Predictions of a model fitted to DFT for known or invented materials.

ML-r²SCAN run on SrNiCo2 (Pmmn), (102) surface finished: surface energy per unit area = 1.17 J/m^2
ML-r2SCAN+rVV10 with HSE06 band edges run on Im-3m Fe(111) on F-43m ZnSe(110) (remark: this method failed a lab check) finished: Ec − EF at the interface = 0.69 eV
ML-r2SCAN+rVV10 with HSE06 band edges run on CaF2(111) (fluorite type) covered by Pb(111) finished: Ec − EF at the interface = 3.60 eV
ML-HSE run on ZnYKSe3(150) (Cmcm), from the bulk band edges finished: ionization potential = 5.47 eV
ML-r2SCAN+rVV10 with HSE06 band edges run on Zn(0001) on LaOBr(001) (matlockite structure) finished: Ec − EF at the interface = 1.53 eV
ML-r²SCAN run on Dy4Ge3S12 (P2_1/c) finished: me* = 2.30 mₑ
ML-r²SCAN run on CoTa2B6 (R-3m) finished: G = 209 GPa
ML-r2SCAN+rVV10 run on Pnma Ni2Ge(100) on P42/mnm TaO2(110) (remark: this method failed a lab check) finished: work of separation = 1.75 J/m^2